All values below are estimates from a machine-learned model of what the named method would give, not calculations or measurements. Some random noise has been added.

In this work, the pair binding energy (neutral charge states, negative if unbound) for a single Mg atom replacing W and an extra Sc atom on the monolayer on neighbouring sites in ML tungsten disulfide at the estimated hybrid DFT (HSE06) level is about 4.1 eV.
[estimated hybrid DFT (HSE06)] The pair binding energy for neutral pair from neutral constituents (positive means attraction) for interstitial Hf next to interstitial Mo in cubic BAs (F-43m) is 1.5 eV.
The predicted binding energy for neutral pair from neutral constituents (> 0 is attractive) for the Si_As–Sr_Ga pair in CuAu-I ordered In₀.₅Ga₀.₅As (an ordered alloy), using estimated hybrid DFT (HSE06), is 0.6 eV.
For a system consisting of phosphorus-site arsenic next to a fluorine interstitial in InP, the estimated hybrid DFT (HSE06) E<sub>bind</sub> (isolated defects minus complex) for neutral pair from neutral constituents is 0.65 eV.
Question: For C incorporated on the W sublattice complexed with Ta incorporated on the W sublattice in tungstenite (WS2) (P63/mmc), what is the binding energy (positive if they attract) (between neutral defects) in estimated hybrid DFT (HSE06)? Answer: -0.24 eV.
Turning to a Na interstitial defect neighboring substitutional Au on the Si site (Naᵢ–Au(Si)) in 4H-SiC, the estimated hybrid DFT (HSE06) E_bind (neutral pair from neutral constituents, positive = bound) amounts to about 3.5 eV.
With exchange and correlation described by estimated hybrid DFT (HSE06), the binding energy (positive if they attract) (between neutral defects) for the complex formed by Na on the B site and a Zn interstitial in zinc-blende boron arsenide is 4.31 eV.
Entry for strontium on the boron site neighboring gold at an interstitial site in cubic boron arsenide: estimated hybrid DFT (HSE06) binding energy E$_{b}$ for neutral defects (positive if bound) = 2.2 eV.
The defect-defect binding energy that estimated hybrid DFT (HSE06) assigns to the 1NN complex of the N_Se substitutional defect with N substituting for Se in ML tungsten diselenide (remark: all defects neutral) is 1.17 eV.
Note on a silver interstitial neighboring a cobalt interstitial in gallium antimonide GaSb: binding energy (positive if they attract) (between neutral defects) with estimated hybrid DFT (HSE06) is 0.8 eV.
The estimated hybrid DFT (HSE06) pairing energy (> 0 is attractive) for neutral defects for the Se–Y complex (Se_O–Y_Ge) in rutile germanium dioxide is -0.3 eV.
As for a complex of the O vacancy and the Ti interstitial (V_O–Ti_i) in α-quartz germania, the binding energy (positive if they attract) (between neutral defects) with estimated hybrid DFT (HSE06) comes out at 1.6 eV.
For Ni_Al–Wᵢ in θ-Al₂O₃, the binding energy E_b for neutral defects (positive = bound) at the estimated hybrid DFT (HSE06) level of theory is 5.39 eV.
Based on estimated hybrid DFT (HSE06), the association energy (energy released on pairing) for neutral defects for nickel replacing cadmium adjacent to a missing tellurium atom in zinc-blende cadmium(II) telluride is estimated at 0.4 eV.
The estimated hybrid DFT (HSE06) result for the E_b (neutral pair from neutral constituents, energy cost of separating the pair) of copper in an interstitial position adjacent to chromium in an interstitial position in anatase TiO2 is -0.1 eV.
With the estimated hybrid DFT (HSE06) functional, the neutral-pair binding energy (positive when the pair is more stable than its separate neutral parts) for the Cl_S substitutional defect next to substitutional Si on the Mo site in ML molybdenum disulfide works out to about 2.8 eV.
For a vacancy of As next to Si on As's site in cubic BAs (F-43m), the pair binding energy (neutral defects, isolated defects minus complex) expected from estimated hybrid DFT (HSE06) is 0.8 eV.
